| compound | symmetry | system | theory | phonon thermal diffusivity Dph [mm²/s] |
|---|---|---|---|---|
| RbKPuF6 | P-31c | 300 K | ML-r2SCAN+U+rVV10 | 0.52 |
| zinc hexafluorostannate | P-31c | 300 K | ML-r2SCAN | 1.39 |
| Mn7FeW4O16 | P-3m1 | 300 K | ML-r2SCAN+U | 1.95 |
| Ca2InFe3Sb6O17 | P21 | 300 K | ML-r2SCAN+U | 0.90 |
| Zn9O2F14 | P-3 | at 300 K | ML-r2SCAN | 0.86 |
| Y2SiO5 | Pnma | at 300 K | ML-r2SCAN | 3.24 |
| SrTi6O13 | P-1 | 300 K | ML-r2SCAN | 0.90 |
| InAl3Sb4 | P-43m | 300 K | ML-r2SCAN | 17.6 |
| Ac2MgMnS6 | R3 | 300 K | ML-r2SCAN+U | 1.06 |
| SrVTeO6 | P-31c | 300 K | ML-r2SCAN | 1.77 |
| Ag2MgSiSe4 | I-4 | at 300 K | ML-r2SCAN | 0.305 |
| AuGaS2 | Fdd2 | 300 K | ML-r2SCAN+rVV10 | 1.58 |
| BiCdInS4 | C2/m | at 300 K | ML-r2SCAN | 0.82 |
| RbHg2F5 | Imma | 300 K | ML-r2SCAN | 0.42 |
| Mg8V5O16 | C2/m | 300 K | ML-r2SCAN+U | 4.5 |
| Si5Ru4Pb3O26 | P1 | 300 K | ML-r2SCAN | 1.15 |
| WFeSn | F-43m | 300 K | ML-r2SCAN | 9.7 |
| Na3Ga3Si10H4O24 | P3m1 | at 300 K | ML-r2SCAN | 1.44 |
| AgMg2GaS4 | I-42m | 300 K | ML-r2SCAN | 2.07 |
| Ag2HgGePbS6 | Pna21 | at 300 K | ML-r2SCAN | 0.280 |
| BaSrGa4O8 | Imm2 | 300 K | ML-r2SCAN | 0.99 |
| CdZnSb2 | P21/c | at 300 K | ML-r2SCAN | 0.79 |
| Yb2TiO5 | Pnma | at 300 K | ML-r2SCAN | 2.73 |
| Cu3ScS3 | R-3 | at 300 K | ML-r2SCAN | 0.59 |
| Mg4ZnO5 | Pm | at 300 K | ML-r2SCAN+U | 8.2 |
| magnesium cyanamide | C2 | 300 K | ML-r2SCAN | 6.9 |
| BiGeCl7 | P21 | 300 K | ML-r2SCAN | 0.301 |
| SrMg3(CO3)4 | R32 | 300 K | ML-r2SCAN+U | 1.23 |
| V2OF5 | P1 | 300 K | ML-r2SCAN+U | 2.46 |
| Nd3Ti2O8Cl | C2/c | 300 K | ML-r2SCAN | 0.91 |
| MnZrS3 | P21/m | at 300 K | ML-r2SCAN+rVV10 | 1.99 |
| K2AcBiS4 | P2/m | 300 K | ML-r2SCAN+rVV10 | 1.22 |